Surrogate-model predictions

monoclinic HfO2 (P2_1/c, monoclinic), Si on the Hf site next to Mn on the Hf site (Si_Hf–Mn_Hf) by estimated hybrid DFT (HSE06) -> binding energy (positive if they attract) (between neutral defects) 0.43 eV